Within ML-r2SCAN, Sr₂PdIr₄Ge₃ (space group P4̄m2, #115) is found to have an elastic constant (C13) of 121 GPa.